Approximate values: calculated results with some random noise added.

Next is Al_Si at the a-Ti0.50Si0.50/Si contact (plane 2, site 3, 4 Si neighbours, wide sample 6), where approximate r²SCAN (VASP, relaxed) puts the shift in the Schottky barrier for electrons at about 0.09 eV.
The approximate r2SCAN data give the acceptor ionization energy (−/0) for a C-for-N substitution neighboring an In-for-Ga substitution (C_N–In_Ga) in α-GaN as 0.70 eV.
For a substitutional P atom neighboring a substitutional Sb atom (P_Si–Sb_Si) in diamond cubic Si, we find the approximate HSE06 E_b (positive = bound) for neutral defects to be 0.7 eV.
Based on approximate r²SCAN (VASP, relaxed, k points: 4), the shift in the Schottky barrier for electrons for the gallium dopant replacing silicon at site 1 of atomic plane 3 (coordinated by 4 Si) at the interface between silicon and amorphous Ti0.50Si0.50, sample 7 is estimated at about 0.4 eV.
The approximate r2SCAN number for the E_b (positive = bound) for Al_B (q = -1) + C_B (q = 0) -> (Al_B-C_B) (q = -1) of an Al-for-B substitution neighboring a C-for-B substitution (Al_B–C_B) in hexagonal BN is about 0.7 eV.
We consider Ar_i migration in 4H-SiC (P6_3mc, q = 0) (remark: At the highest saddle the closed shell isn't the lowest electronic state), for which the approximate r2SCAN energy barrier for migration within the (0 0 1) plane is about 2.24 eV.
As for C on N's site next to N on O's site in Si2N2O (Cmc21), the E_b (positive = bound) for neutral defects with approximate HSE06 comes out at about -0.07 eV.
Approximate r2SCAN | the interface of Si0.5Ge0.5 on Ge(001) (remark: the alloy is an ordered stand-in) | electron barrier from Ge into Si0.5Ge0.5 | about -0.1 eV
If approximate HSE06 is used for the copper interstitial defect at the interface formed by Si0.75Ge0.25 on the (001) face of silicon (areal density 1.69 × 10¹⁴ cm⁻²) (remark: the alloy is an ordered stand-in), the resulting interface segregation energy E_seg with respect to bulk Si is -0.03 eV.
[approximate HSE06] The (2−/0) transition level above the valence band for Ga on Hf's site next to interstitial H in HfZrO4 (Pc, an ordered alloy) is 4.25 eV.
For In on a β-Ga2O3(010) substrate (remark: this method failed its lab check), we find the approximate r²SCAN with HSE06 band edges Schottky barrier Φ_n to be 0.90 eV.
The approximate r2SCAN data give the interface segregation energy E_seg with respect to bulk Si for the bromine interstitial defect at the interface formed by Si0.75Ge0.25 on the (110) face of silicon (areal density 1.19 × 10¹⁴ cm⁻²) (remark: another sort of site lies lower; the alloy is an ordered stand-in) as -0.1 eV.
System: N migration by the vacancy mechanism in ZrO2 (P21/c, monoclinic, on O's site, paired with a vacancy of O, charge +1); functional: approximate r2SCAN; max. E_TS over solute jumps: 2.15 eV.
